Estimates for ideal, clean interfaces

Compound; Theory; Remark; Result
Zr(0001) on Ca-ended CaTiO3(010) (orthorhombic perovskite structure); ML-estimated r2SCAN+rVV10; this method failed a lab check: a work of adhesion's change between two substrates; ideal work of separation (W_sep) 1.7 J/m²
P-6m2 WC(11-20) on I-42d CuInSe2(103); ML-estimated r2SCAN+rVV10; this method failed a lab check: work of separation; separation work 2.39 J/m²
hexagonal Ta₂GaC (0001) on cubic LaRu₂ (100); ML-estimated r2SCAN+rVV10; -; separation work 4.34 J/m²
Pnma GdScO3(100) on P21/c La2Si2O7(011); ML-estimated r2SCAN+rVV10; -; separation work 1.09 J/m²
hexagonal SrAs (10-10) on monoclinic BiS₂ (10-1); ML-estimated r2SCAN+rVV10; -; separation work 1.24 J/m²
Cu₂O (111)/Ga (010) interface; ML-estimated r2SCAN+rVV10; this method failed a lab check: a work of adhesion's change between two substrates; ideal work of separation (W_sep) 1.76 J/m²
MoSi2-type TaNi₂ (110) on cubic CdTe (111)A; ML-estimated r2SCAN+rVV10; this method failed a lab check: work of separation; separation work 1.67 J/m²
rhombohedral RbSmO₂ (10-14) on tetragonal K₂PdCl₄ (100); ML-estimated r2SCAN+rVV10; -; separation work 0.58 J/m²
cubic NbN (100) on orthorhombic PtGeSe (010); ML-estimated r2SCAN+rVV10; this method failed a lab check: work of separation; separation work 1.64 J/m²
bcc Cr (110) on cubic BAs (110); ML-estimated r2SCAN+rVV10; this method failed a lab check: work of separation; separation work 2.95 J/m²
P63/mmc PdTe(10-10) on P63/mmc Ti3Al(20-21); ML-estimated r2SCAN+rVV10; -; separation work 2.77 J/m²
B2 TbMg (110) on cubic Fe (110); ML-estimated r2SCAN+rVV10; -; separation work 3.05 J/m²
cubic Fe (110) on hexagonal NiAs (10-11); ML-estimated r2SCAN+rVV10; -; separation work 3.58 J/m²
MoB₂ (01−12)/Pd (111) interface; ML-estimated r2SCAN+rVV10; this method has passed no lab check, and failed one on pairs that react; ideal work of separation (W_sep) 3.95 J/m²
cubic Ba₃SnO (110) on hexagonal FeSn (10-10); ML-estimated r2SCAN+rVV10; -; separation work 1.05 J/m²
InSe (0001) [P6₃/mmc] on rhombohedral RbTmO₂ (0001); ML-estimated r2SCAN+rVV10; -; separation work 0.27 J/m²
Fm-3m AcH2(110) on R-3c LaAlO3(10-14); ML-estimated r2SCAN+rVV10; this method failed a lab check: work of separation; separation work 1.17 J/m²
tetragonal V₈N (110) on monoclinic HfS₃ (001); ML-estimated r2SCAN+rVV10; this method failed a lab check: work of separation; separation work 3.86 J/m²
α-MoGe₂ (101) on tetragonal CaO₂ (001); ML-estimated r2SCAN+rVV10; this method failed a lab check: work of separation; separation work 2.54 J/m²
fcc Pt (100) on scheelite-type CaZnF₄ (001); ML-estimated r2SCAN+rVV10; this method failed a lab check: work of separation; separation work 0.54 J/m²
I4/mmm Sr4As2O(001) on R-3m Bi2Se3(0001); ML-estimated r2SCAN+rVV10; -; separation work 0.57 J/m²
cubic Mo₃Ga (110) on cubic TaIr₃ (100); ML-estimated r2SCAN+rVV10; -; separation work 5.59 J/m²
TaN (10-11) [P-6m2] on rhombohedral RbSmSe₂ (0001); ML-estimated r2SCAN+rVV10; this method failed a lab check: work of separation; separation work 0.4 J/m²
hexagonal CuS (0001) on α-MoB (001); ML-estimated r2SCAN+rVV10; -; separation work 2.37 J/m²
Fm-3m Cs2TeBr6(100) on I41/amd In2S3(001); ML-estimated r2SCAN+rVV10; -; separation work 0.26 J/m²
I4/mmm TaNi2(112) on Fm-3m PmPo(100); ML-estimated r2SCAN+rVV10; -; separation work 2.55 J/m²
orthorhombic BaCeO₃ (001) on trigonal HfS₂ (0001); ML-estimated r2SCAN+rVV10; -; separation work 0.55 J/m²
P6222 NbGe2(10-11) on P63/mmc Nb2AlC(0001); ML-estimated r2SCAN+rVV10; -; separation work 4.18 J/m²
orthorhombic Ti₃B₄ (001) on hexagonal NiSb (0001); ML-estimated r2SCAN+rVV10; -; separation work 4.19 J/m²
hexagonal PtSb (10-10) on hexagonal Zn (0001); ML-estimated r2SCAN+rVV10; -; separation work 1.19 J/m²
cubic LaPt₂ (111) on rhombohedral MgPSe₃ (0001); ML-estimated r2SCAN+rVV10; this method failed a lab check: work of separation; separation work 1.44 J/m²
orthorhombic Nb₂C (201) on orthorhombic ZnSiN₂ (100); ML-estimated r2SCAN+rVV10; this method failed a lab check: work of separation; separation work 2.92 J/m²